| crystal | symmetry | case | method | remark | result |
|---|---|---|---|---|---|
| Rh (001)/Ta3N5 (110) | - | - | ML-r2SCAN+rVV10 with HSE06 band edges | - | electron barrier 0.76 eV |
| Hf5CuSn3 | No. 193 | (11-22) slab | ML-r²SCAN | - | work function 4.03 eV |
| Ti4Ni10Ge2Te9 | No. 19 | - | ML-r²SCAN | - | resistivity at 300 K 98 μΩ cm |
| amorphous Si61Se39 (at.%) | - | - | ML-r²SCAN | a learned potential made the glass | static dielectric constant 9.2 |
| AgGaGeS4 | P1 | - | ML-r²SCAN | - | mean lattice thermal conductivity with one isotope of each element at 300 K by the Boltzmann equation in r2SCAN 1.88 W/(m K) |
| Nb2NiS6 | No. 12 | - | ML-HSE | - | estimated band gap 0.00 eV |
| ScRhMoO6 | No. 163 | (0001) slab | ML-r²SCAN | - | ionization potential 7.08 eV |
| Zn2InOF5 | No. 65 | (131) slab, from the bulk band edges | ML-HSE | - | ionization potential 8.66 eV |
| Fr2KEuF6 | No. 225 | - | ML-r²SCAN | - | electron effective mass 28 m_e |
| monolayer Sb2Te3/Zr (10-10) interface | - | - | ML-r2SCAN+rVV10 with HSE06 band edges | this method failed a lab check | electron barrier -0.01 eV |
| AgAlO2 (11-20) covered by FeCo (110) | - | - | ML-r2SCAN+rVV10 with HSE06 band edges | this method failed a lab check | electron barrier 0.92 eV |
| Er2Rh3Ge5 | C2/c | - | ML-r²SCAN | - | plasma frequency 2.54 eV |
| bilayer of BaSb2F12 | - | - | ML-r2SCAN+rVV10 | this method failed a lab check | work of separation 0.284 J/m² |
| amorphous Y2O3–La2O3 (52 mol% Y2O3, 48 mol% La2O3) | - | - | ML-r2SCAN+rVV10 | a learned potential made the glass | formation energy -3.72 eV/atom |
| Ti4OC3 | No. 221 | (100) slab | ML-RPBE | - | adsorption energy of Cl by RPBE -1.05 eV |
| W(110) on KTaO3(110) (cubic perovskite structure) | - | - | ML-r2SCAN+rVV10 with HSE06 band edges | - | electron barrier -0.30 eV |
| amorphous Ga9Si29Sb7Se55 (at.%) | - | - | ML-r2SCAN+D3 | a learned potential made the glass | formation energy -0.35 eV/atom |
| InSCl | No. 160 | - | ML-HSE06+D3 | without LO-TO splitting | highest zone-center phonon 321 cm-1 |
| La3Co2PtZn3 | No. 189 | - | ML-r²SCAN | - | formation energy -0.37 eV/atom |
| DyHf3Ir2 | No. 26 | (210) slab | ML-r²SCAN | - | surface energy 1.74 J/m2 |
| In0.5Al0.5As0.375P0.625/ZnS0.6875Se0.0625Te0.25 on GaAs(001) | - | - | ML-HSE06 + SOC | this method failed a lab check | electron barrier from the first layer into the second -0.08 eV |
| Ca2Ag3Mg6 | No. 38 | - | ML-r²SCAN | - | estimated band gap 0.00 eV |
| Ba4Y2ReMoO12 | R-3m | - | ML-r2SCAN+U | - | hole mass 3.16 m_e |
| CaAs2O6 | No. 55 | oxygen vacancy diffusion, ion charge: -2, path: the easiest | ML-r2SCAN on a learned potential's paths | - | migration barrier 0.79 eV |